Estimated by a model fitted to DFT

anatase TiO2, W at a site normally held by Ti paired with the Mo_Ti substitutional defect at nearest-neighbour distance | ML-HSE06 | E_B (neutral): 0.01 eV
monoclinic ZrO2, antimony substituting for zirconium next to the oxygen vacancy | estimated HSE06 (remark: shallow levels aren't counted) | ε(+3/+1) above the valence band maximum: 2.76 eV
polar orthorhombic HfO2, +2 state of diffusing Fe interstitials | ML-r2SCAN | migration barrier: 2.66 eV
In2O3, interstitial Nb atoms [+5], bixbyite | ML-estimated HSE06 | diffusion barrier: 1.66 eV